Rough figures, taken from calculations and perturbed at random

Calculations on the S vacancy in cubic ZnS with approximate HSE06 hybrid DFT yield an E_CBM - E(0/1−) of 0.02 eV. With approximate HSE06 hybrid DFT, we obtain for Na on Mg's site next to a vacancy of Mg in MgO (Fm-3m) an E_CBM - E(0/1−) of 5.6 eV. Calculations on substitutional B neighboring substitutional O in C (Fd-3m) with approximate HSE06 hybrid DFT yield an E_CBM - E(0/1−) of 1.72 eV. Calculations on Ge on Si's site next to interstitial Cu in diamond cubic Si (Fd-3m) with approximate HSE06 hybrid DFT yield an E_CBM - E(1+/0) of -0.05 eV. Calculations on a hafnium–oxygen divacancy in ferroelectric orthorhombic HfO₂ with approximate HSE06 hybrid DFT (remark: the host may rearrange around v_Hf–v_O(+1); the host may rearrange around v_Hf–v_O(0)) yield an E_CBM - E(1+/0) of 4.39 eV. Calculations on a Cl atom occupying an O lattice site neighboring a Ta atom occupying a Zr lattice site in monoclinic ZrO₂ with approximate HSE06 hybrid DFT yield an E_CBM - E(4+/2+) of 5.07 eV. With approximate HSE06 hybrid DFT, we obtain for a Mg atom occupying a Ga lattice site neighboring the P vacancy in GaP an E_CBM - E(2+/0) of 1.92 eV. With approximate HSE06 hybrid DFT, we obtain for a P atom occupying a Te lattice site neighboring the Zn vacancy in ZnTe (remark: P_Te–v_Zn can rearrange into a lower defect) an E_CBM - E(2−/3−) of 0.61 eV. Calculations on substitutional Al neighboring substitutional N in Ge with approximate HSE06 hybrid DFT yield an E_CBM - E(0/2−) of 0.57 eV.